Estimated by a model fitted to DFT

formula  functional  remark  W_sep [J/m^2]
film of NiSi₂(111) [Fm3̄m] on PdSb₂(100) [Pa3̄]  estimated r²SCAN+rVV10  -  1.3
I4/mmm TaNi2(001) on F-43m CdS(110)  estimated r²SCAN+rVV10  this method failed a lab check: work of separation  2.2
film of NdTe(100) [Fm3̄m] on ZrS₂(0001) [P3̄m1]  estimated r²SCAN+rVV10  this method failed a lab check: work of separation  1
film of PaAs₂(001) [P4/nmm] on Si(100) [Fd3̄m]  estimated r²SCAN+rVV10  this method failed a lab check: work of separation  1.8
C2/c Cu6Sn5(110) on Fd-3m Ge(100)  estimated r²SCAN+rVV10  this method failed a lab check: work of separation  1.5
Fd-3m Fe3O4(100) on Pm-3m NiAl(110)  estimated r²SCAN+rVV10  -  1.8
film of TiW(100) [Fd3̄m] [bcc (100)] on YRh₂(111) [Fd3̄m]  estimated r²SCAN+rVV10  -  3.9
film of HfSi₂(010) [Cmcm] on TlCl(110) [Pm3̄m]  estimated r²SCAN+rVV10  this method failed a lab check: work of separation  1.2
La(111) coating on MoC(101̄0)  estimated r²SCAN+rVV10  this method has passed no lab check, and failed one on pairs that react  3.7
film of MoO₂(101̄) [P2₁/c] on Cu₃Sn(100) [Pmmn]  estimated r²SCAN+rVV10  -  1.1
film of Hf(0001) [P6₃/mmc] on LaOF(100) [P4/nmm]  estimated r²SCAN+rVV10  this method failed a lab check: work of separation  1.4
film of Sn(110) [I4₁/amd] on BaS(100) [Fm3̄m]  estimated r²SCAN+rVV10  this method failed a lab check: work of separation  0.4
P63/mmc BaNiO3(11-20) on Pm-3m Ca3SnO(100)  estimated r²SCAN+rVV10  -  1.7
film of HfGe₂(010) [Cmcm] on BiVO₄(111̄) [C2/c]  estimated r²SCAN+rVV10  this method failed a lab check: work of separation  1.5
film of Ti₃InN(110) [Pm3̄m] on Pt(111) [Fm3̄m]  estimated r²SCAN+rVV10  -  5.7
film of MoO₂(100) [P4₂/mnm] on RbI(110) [Fm3̄m]  estimated r²SCAN+rVV10  this method failed a lab check: work of separation  0.3
film of RhSi(110) [P2₁3] on CoGa₃(100) [P4₂/mnm]  estimated r²SCAN+rVV10  -  2.4
Ce(001) on Al-ended AlB2(0001) (aluminium diboride structure)  estimated r²SCAN+rVV10  this method has passed no lab check, and failed one on pairs that react  2.3
film of Pt₂Si(112) [I4/mmm] on GaP(100) [F4̄3m]  estimated r²SCAN+rVV10  this method failed a lab check: work of separation  1.9
film of HfH₂(101) [I4/mmm] on Zr(101̄1) [P6₃/mmc]  estimated r²SCAN+rVV10  -  3.1
Ca(001) coating on Li₃PO₄(110)  estimated r²SCAN+rVV10  this method failed a lab check: a work of adhesion's change between two substrates  0.7
film of HfIr₃(100) [Pm3̄m] on BiInO₃(100) [Pna2₁]  estimated r²SCAN+rVV10  this method failed a lab check: work of separation  2.7
film of Ca₃BiN(110) [Pm3̄m] on ScAlN₂(110) [Pmc2₁] [wurtzite (10-10)]  estimated r²SCAN+rVV10  -  1.6
film of RhSi(111) [P2₁3] on MgI₂(0001) [P3̄m1]  estimated r²SCAN+rVV10  this method failed a lab check: work of separation  0.5